Surrogate-model predictions

Calculations on Cmcm Nb2B3(010) on Fm-3m ThP(100) with ML-predicted r2SCAN+rVV10 yield a W_sep of 2.5 J/m^2.

Calculations on P2₁/c ZrO₂ (111) on a P3̄m1 Cs₂PtC₂ (101̄0) substrate with ML-predicted r2SCAN+rVV10 yield a W_sep of 0.4 J/m^2.

With ML-predicted r2SCAN+rVV10, we obtain for Pm3̄n Nb₃Te (110) on a P6₃/mmc Ta₂AlC (0001) substrate a W_sep of 4.6 J/m^2.

Calculations on Fddd RuGa2(010) on R-3c TeO3(0001) with ML-predicted r2SCAN+rVV10 yield a W_sep of 3.3 J/m^2.

Calculations on I4/mcm Zr₂Ni (101) on a C2/m Sr₂Ru₃O₁₀ (100) substrate with ML-predicted r2SCAN+rVV10 yield a W_sep of 4.5 J/m^2.

Calculations on P2₁/c GeS₂ (001) on a R3̄m NaScO₂ (101̄4) substrate with ML-predicted r2SCAN+rVV10 yield a W_sep of 0.4 J/m^2.

Calculations on P6/mmm MgB₂ (101̄1) on a Cmcm SnSe (010) substrate with ML-predicted r2SCAN+rVV10 (remark: this method failed a lab check: work of separation) yield a W_sep of 1 J/m^2.

Calculations on P4/mmm MnAl(001) on Pmmm KAuO2(010) with ML-predicted r2SCAN+rVV10 (remark: this method failed a lab check: work of separation) yield a W_sep of 0.2 J/m^2.

Calculations on Fm3̄m Ir₂P (110) on a Pnma SrNbO₃ (010) substrate with ML-predicted r2SCAN+rVV10 yield a W_sep of 2.4 J/m^2.

Calculations on P6₃/mmc Ti (101̄1) on a Fm3̄m CaSe (100) substrate with ML-predicted r2SCAN+rVV10 (remark: this method failed a lab check: work of separation) yield a W_sep of 1.2 J/m^2.

Calculations on P6₃mc ZnS (101̄0) [4H polytype] on an Immm Rb₂PtS₂ (011) substrate with ML-predicted r2SCAN+rVV10 yield a W_sep of 0.6 J/m^2.

With ML-predicted r2SCAN+rVV10, we obtain for Fd3̄m Ge (110) on a R3̄m B (112̄0) substrate a W_sep of 2.3 J/m^2.